Estimates, from a fitted model

For each compound: ML-estimated room-temperature thermal conductivity [W/(m K)]; ML-estimated formation enthalpy [eV/atom]; ML-estimated Debye characteristic temperature [kelvin]
MgSi4 [Pnma, no. 62] = 6.2, -0.02, 528
Cd0.03Zn0.97Te = 7.5, -0.60, 223
CsY(WS4)2 [C2/c, no. 15] = 1.3, -1.06, 177
Y3Mn0.08Fe4.92O12 = 6.1, -2.60, 558
DyAgS2 [R3m, no. 160] = 1.0, -1.52, 214
MgCd2As2O8 = 2.3, -1.80, 360
Ca0.8Sr0.2CeN2 = 5.7, -1.52, 418
Fe2Ir1.96Ti0.04O7 = 22, -1.25, 455
CuSbOCl2 = 0.9, -1.02, 219
BaAg4As2 = 5.4, -0.36, 192
Cu3TaS3.98Se0.02 [P-43m] = 3.6, -0.71, 258
BaSb2Al2O7 [R32, no. 155] = 2.1, -2.62, 302
Y3AlS6 [Cmc2_1, no. 36] = 1.9, -2.13, 333
Ca1.008Mg0.9742Mn0.0098Fe0.005Cu0.003C2O6 [R-3, no. 148] = 6.0, -2.38, 579
CuBi0.5B0.5SeO = 1.2, -0.92, 239
Gd2Pd2O7 = 5.3, -2.11, 436